We used a machine-learned model to estimate what the named method would give for every value below; these are not calculations or measurements. Some random noise has been added.

What does ML-predicted r2SCAN give for the bulk-to-interface segregation energy of the Ni interstitial at the SiGe(001) face beneath a layer of LaSi2 (remark: an idealized interface)? -1.9 eV.
In the ML-predicted r2SCAN description of Se on a host lattice site at the boundary between Si(110) and a film of Ta (remark: an idealized interface), the best-site segregation energy (interface minus semiconductor interior) is -1.9 eV.
Going by ML-predicted r2SCAN, the dopant segregation energy (best interface site relative to the semiconductor interior, negative if the interface is preferred) for a single Pt interstitial at the junction of ZrSi2 and SiGe(110) (remark: an idealized interface) should be -2.5 eV.
ML-predicted r2SCAN | an extra Na atom between lattice sites at the plane of contact between NiSi2 (fluorite type) and SiGe(110) (remark: an idealized interface) | segregation energy (minimum dopant energy over interface sites minus its energy within the semiconductor) | -0.5 eV
Entry for the Gd3Si5 (AlB2 type with ordered vacancies)/Ge(110) heterointerface hosting a single H interstitial (remark: an idealized interface): ML-predicted r2SCAN best-site segregation energy (interface minus semiconductor interior) = -2.27 eV.
For reference, the ML-predicted r2SCAN dopant segregation energy for interstitial Cl at the interface between Ti3Cu4 (relaxed from COD 1525233) and Si(110) (remark: an idealized interface) is -4.46 eV.
For one Pd atom in an interstitial position at the In/Si(110) interface (remark: an idealized interface), the ML-predicted r2SCAN segregation energy (minimum dopant energy over interface sites minus its energy within the semiconductor) is about -2.35 eV.
The ML-predicted r2SCAN functional places the interface segregation energy (referenced to the dopant inside the semiconductor, negative if the best interface site attracts it) for the V3Ir/Ge(001) interface with Mn at an interstitial site (remark: an idealized interface) at -3.61 eV.
For reference, the ML-predicted r2SCAN solute segregation energy (energy with the dopant at its preferred interface site less that with it in the semiconductor) for one N atom in place of a host Si atom at the buried interface of NbGe2 (CrSi2 type)-covered Si(110) (remark: an idealized interface) is -2.55 eV.
